Machine-learning estimates, not calculations

## GaN(10-10) [P63mc]/BeF2(10-11) [P3121]
ML-estimated r²SCAN+rVV10 results
separation work: 1.09 J/m²

## LiTl(110) [Pm-3m]/CuGaSe2(101) [I-42d]
ML-estimated r²SCAN+rVV10 results
remark: this method failed a lab check: work of separation
separation work: 0.95 J/m²